Surrogate-model predictions

With ML-estimated HSE06, we obtain for Nb substituting for Mo beside Ag substituting for Mo in molybdenite (MoS2) in P63/mmc a binding energy (positive if they attract) (Ag_Mo(-2) + Nb_Mo(-1) → Ag_Mo–Nb_Mo(-3)) of -0.71 eV.

Calculations on the Mg_Si-S_O pair in hafnon, HfSiO4 with surrogate HSE06 (remark: shallow levels aren't counted) yield a +2/0 charge-state transition energy above the VBM of 2.27 eV.

Calculations on Pd(i) carrying total charge 0 in BeO (wurtzite) with surrogate r2SCAN yield a long-range migration barrier of 0.75 eV.

Calculations on the nearest-neighbour pair of S occupying one As site and substitutional B on the Al site in zinc-blende AlAs in F-43m with ML-estimated HSE06 (remark: shallow levels aren't counted) yield a thermodynamic charge transition level (+1/0) from the valence band of 2 eV.